Estimated by a model fitted to DFT

ferroelectric orthorhombic HfO$_2$, N$_{\mathrm{O}}$-In$_{\mathrm{Hf}}$ | surrogate hybrid DFT (HSE06) | association energy (positive means attraction) for neutral defects: 1.61 eV